Machine-learning estimates, not calculations

With estimated r2SCAN+rVV10, we obtain for a trigonal Ta2C(0001)/hexagonal YSi2(10-11) stack an interfacial work of separation of 3.88 J/m².
With estimated r2SCAN+rVV10, we obtain for a monoclinic Ni3Sn4(20-1)/cubic LaZn(100) stack an interfacial work of separation of 2.68 J/m².